Surrogate-model predictions (not first-principles results).

melt-quenched amorphous Al2O3-La2O3-SiO2-Sc2O3 (molar ratio 50.4:19.5:23:7.1) was studied in an ML model of a learned potential, where its mass density equals 3.8 g/cm3.

Within an ML model of a learned potential, melt-quenched amorphous Se49Si29Ge22 is found to have a mass density of 3.7 g/cm3.

Within an ML model of a learned potential, melt-quenched amorphous Al2O3-La2O3-SiO2 (molar ratio 50:19.5:30.5) is found to have a mass density of 3.8 g/cm3.

melt-quenched amorphous Te50Ge26Se17As7 was studied in an ML model of a learned potential, where its mass density equals 5.0 g/cm3.

Within an ML model of a learned potential, amorphous Si77Mg23 oxide is found to have a mass density of 2.3 g/cm3.

Within an ML model of a learned potential, amorphous Ta57Al31Si12 oxide is found to have a mass density of 5.3 g/cm3.

melt-quenched amorphous Mg0.96Sc0.04O0.9N0.08 was studied in an ML model of a learned potential, where its mass density equals 2.9 g/cm3.

amorphous Si73Ho20Sc7 oxide was studied in an ML model of a learned potential, where its mass density equals 3.1 g/cm3.

Within an ML model of a learned potential, amorphous Si84Y16 oxynitride with 18% N is found to have a mass density of 2.9 g/cm3.

amorphous Ge50Te16Se34 was studied in an ML model of a learned potential, where its mass density equals 4.9 g/cm3.

Within an ML model of a learned potential, melt-quenched amorphous Al2O3-MgO (molar ratio 60:40) is found to have a mass density of 2.9 g/cm3.

amorphous Sb29Si27Se44 was studied in an ML model of a learned potential, where its mass density equals 4.1 g/cm3.